Within ML-HSE06 + SOC, AlAs0.625Sb0.375/Hg0.1875Zn0.5625Mg0.25Se on GaAs(001) (remark: this method failed a lab check) is found to have a barrier height for electrons going from AlAs₀.₆₂₅Sb₀.₃₇₅ to Hg₀.₁₈₇₅Zn₀.₅₆₂₅Mg₀.₂₅Se of -0.45 eV. Within ML-HSE06 + SOC, the GaP₀.₅₆₂₅As₀.₄₃₇₅/Ga₀.₈₁₂₅Al₀.₁₈₇₅As heterojunction grown on GaAs(001) (remark: this method failed a lab check) is found to have a barrier height for electrons going from GaAs₀.₄₃₇₅P₀.₅₆₂₅ to Al₀.₁₈₇₅Ga₀.₈₁₂₅As of -0.13 eV. Within ML-HSE06 + SOC, the Ga₀.₃₁₂₅In₀.₆₈₇₅P/Ge heterojunction grown on GaAs(001) (remark: this method failed a lab check) is found to have a barrier height for electrons going from In₀.₆₈₇₅Ga₀.₃₁₂₅P to Ge of -0.02 eV. the Al₀.₇₅Ga₀.₂₅As₀.₀₆₂₅Sb₀.₉₃₇₅/AlSb₀.₅₆₂₅As₀.₄₃₇₅ heterojunction grown on GaSb(001) was studied in ML-HSE06 + SOC (remark: this method failed a lab check), where its barrier height for electrons going from Al₀.₇₅Ga₀.₂₅As₀.₀₆₂₅Sb₀.₉₃₇₅ to AlAs₀.₄₃₇₅Sb₀.₅₆₂₅ equals -0.31 eV. the GaSb₀.₁₈₇₅As₀.₈₁₂₅/GaSb₀.₅As₀.₅ heterojunction grown on AlAs₀.₈₇₅Sb₀.₁₂₅(001) was studied in ML-HSE06 + SOC (remark: this method failed a lab check), where its barrier height for electrons going from GaAs₀.₈₁₂₅Sb₀.₁₈₇₅ to GaAs₀.₅Sb₀.₅ equals 0.22 eV. the Ge/In₀.₈₁₂₅Al₀.₀₆₂₅Ga₀.₁₂₅As₀.₂₅P₀.₇₅ heterojunction grown on AlP₀.₆₈₇₅Sb₀.₃₁₂₅(001) was studied in ML-HSE06 + SOC (remark: this method failed a lab check), where its barrier height for electrons going from Ge to In₀.₈₁₂₅Al₀.₀₆₂₅Ga₀.₁₂₅As₀.₂₅P₀.₇₅ equals -0.07 eV. Within ML-HSE06 + SOC, the Ga₀.₈₁₂₅In₀.₁₈₇₅As/Ga₀.₄₃₇₅In₀.₅₆₂₅P heterojunction grown on InP(001) (remark: this method failed a lab check) is found to have a barrier height for electrons going from In₀.₁₈₇₅Ga₀.₈₁₂₅As to In₀.₅₆₂₅Ga₀.₄₃₇₅P of 0.39 eV. In0.4375Ga0.5625Sb/In0.1875Al0.8125P0.0625Sb0.9375 on InAs(001) was studied in ML-HSE06 + SOC (remark: this method failed a lab check), where its barrier height for electrons going from In₀.₄₃₇₅Ga₀.₅₆₂₅Sb to In₀.₁₈₇₅Al₀.₈₁₂₅P₀.₀₆₂₅Sb₀.₉₃₇₅ equals 0.50 eV. the AlP₀.₄₃₇₅As₀.₅₆₂₅/GaAs heterojunction grown on GaP(110) was studied in ML-HSE06 + SOC (remark: this method failed a lab check), where its barrier height for electrons going from AlAs₀.₅₆₂₅P₀.₄₃₇₅ to GaAs equals 0.41 eV. Within ML-HSE06 + SOC, the Al₀.₁₈₇₅Ga₀.₈₁₂₅As₀.₇₅P₀.₂₅/Ge₀.₆₅₆₂₅Si₀.₃₄₃₇₅ heterojunction grown on GaAs(001) (remark: this method failed a lab check) is found to have a barrier height for electrons going from Al₀.₁₈₇₅Ga₀.₈₁₂₅As₀.₇₅P₀.₂₅ to Si₀.₃₄₃₇₅Ge₀.₆₅₆₂₅ of -0.29 eV. the Al₀.₁₂₅Ga₀.₈₇₅As₀.₆₂₅Sb₀.₃₇₅/Ga₀.₅₆₂₅In₀.₄₃₇₅Sb heterojunction grown on InP(110) was studied in ML-HSE06 + SOC (remark: this method failed a lab check), where its barrier height for electrons going from Al₀.₁₂₅Ga₀.₈₇₅As₀.₆₂₅Sb₀.₃₇₅ to In₀.₄₃₇₅Ga₀.₅₆₂₅Sb equals 0.07 eV. the Mg₀.₁₈₇₅Cd₀.₈₁₂₅Se/Ga₀.₃₁₂₅In₀.₆₈₇₅P heterojunction grown on GaSb(001) was studied in ML-HSE06 + SOC (remark: this method failed a lab check), where its barrier height for electrons going from Cd₀.₈₁₂₅Mg₀.₁₈₇₅Se to In₀.₆₈₇₅Ga₀.₃₁₂₅P equals -0.01 eV.